Estimated by a model fitted to DFT

surrogate HSE06 hybrid DFT predicts that Si on B's site next to interstitial F in h-BN [P63/mmc] has a binding energy (positive if they attract) (between neutral defects) of 4.57 eV.
surrogate HSE06 hybrid DFT gives the Na(Ge)-Mn(i) complex in alpha-quartz germanium dioxide a binding energy (positive if they attract) (Na_Ge(0) + Mn_i(+2) → Na_Ge–Mn_i(+2)) of 2.35 eV.
surrogate HSE06 hybrid DFT gives the Cl(P)-Cu(i) complex in zinc blende gallium phosphide a binding energy (positive if they attract) (Cl_P(0) + Cu_i(+1) → Cl_P–Cu_i(+1)) of 0.67 eV.
estimated HSE06 hybrid DFT gives the F(O)-Fe(i) complex in beta-gallium oxide a binding energy (positive if they attract) (F_O(+1) + Fe_i(+2) → F_O–Fe_i(+3)) of -0.8 eV.